Rough figures, taken from calculations and perturbed at random.

According to approximate hybrid DFT (HSE06), the top of the highest hop in which the guest moves for diffusion of oxygen-site fluorine via oxygen vacancies in Be1 O1 (P6₃mc, No. 186, wurtzite, q = +3) (remark: The guest and the vacancy have formal charges of one sign, so they may repel, and be kept together only by the definition) equals 1.5 eV.
Applied to Mg migration by the vacancy mechanism in CaF2 (Fm-3m, fluorite-type, on Ca's site, paired with a vacancy of Ca, charge -2), approximate DFT (r2SCAN) gives the top of the highest hop in which the guest moves as 1.0 eV.
Going by approximate DFT (r2SCAN), the top of the highest hop in which the guest moves for diffusion of titanium-site cobalt via titanium vacancies in C1 Ti1 (Fm3̄m, No. 225, rock-salt) (remark: The search reached its limit of time before it had tried every likely hop, so a lower path is likelier than usual; The C atoms round a vacancy of Ti can bond to each other in many ways, of which a search meets only some) should be 6.79 eV.
For diffusion of titanium-site cobalt via titanium vacancies in Si2 Ti1 (Fddd, No. 70, C54) (remark: The search reached its limit of time before it had tried every likely hop, so a lower path is likelier than usual), the top of the highest hop in which the guest moves at the approximate DFT (r2SCAN) level of theory is about 3.65 eV.
The approximate hybrid DFT (HSE06) result for the top of the highest hop in which the guest moves of diffusion of silicon-site germanium via silicon vacancies in C1 Si1 (F4̄3m, No. 216, 3C, q = 0, unpaired electrons: 2) is about 4.79 eV.
Property: top of the highest hop in which the guest moves; system: diffusion of oxygen-site fluorine via oxygen vacancies in O4 Si1 Zr1 (I4₁/amd, No. 141, zircon-type, q = +3) (remark: The r2SCAN search in 324 sites also met a path whose top is at only about 2.3 eV); approximate hybrid DFT (HSE06) value: about 3.7 eV.
We consider diffusion of nitrogen-site carbon via nitrogen vacancies in Al1 N1 (P6₃mc, No. 186, wurtzite, q = 0), for which the approximate hybrid DFT (HSE06) top of the highest hop in which the guest moves is 4.4 eV.
For a system consisting of diffusion of nitrogen-site phosphorus via nitrogen vacancies in B1 N1 (F4̄3m, No. 216, zinc-blende, q = +1), the approximate DFT (r2SCAN) top of the highest hop in which the guest moves is 4.9 eV.
Entry for diffusion of aluminum-site yttrium via aluminum vacancies in Al1 N1 (P6₃mc, No. 186, wurtzite, q = -3): approximate hybrid DFT (HSE06) top of the highest hop in which the guest moves = 0.49 eV.
For the top of the highest hop in which the guest moves of diffusion of titanium-site germanium via titanium vacancies in Ti (P6₃/mmc, No. 194, hcp), approximate DFT (r2SCAN) yields 0.53 eV.
The table lists the approximate DFT (r2SCAN) top of the highest hop in which the guest moves for diffusion of copper-site niobium via copper vacancies in Cu (Fm3̄m, No. 225, fcc) as 0.3 eV.
We consider Zn migration by the vacancy mechanism in Sc2O3 (Ia-3, bixbyite, on Sc's site, paired with a vacancy of Sc, charge -4) (remark: The guest and the vacancy have formal charges of one sign, so they may repel, and be kept together only by the definition), for which the approximate hybrid DFT (HSE06) top of the highest hop in which the guest moves is about 1.9 eV.
Using approximate DFT (r2SCAN), we find that the top of the highest hop in which the guest moves for Zn migration by the vacancy mechanism in BeO (P63mc, wurtzite, on Be's site, paired with a vacancy of Be, charge -2) is about 0.62 eV.
The approximate DFT (r2SCAN) data give the top of the highest hop in which the guest moves for diffusion of tungsten-site cobalt via tungsten vacancies in W (Im3̄m, No. 229, bcc) as 0.55 eV.
The approximate hybrid DFT (HSE06) functional places the top of the highest hop in which the guest moves for Hf migration by the vacancy mechanism in GeO2 (P42/mnm, rutile, on Ge's site, paired with a vacancy of Ge, charge -4) at 3.28 eV.
The approximate hybrid DFT (HSE06) functional places the top of the highest hop in which the guest moves for diffusion of selenium-site oxygen via selenium vacancies in Se2 W1 (P6₃/mmc, No. 194, bulk 2H, q = 0) at about 3.3 eV.
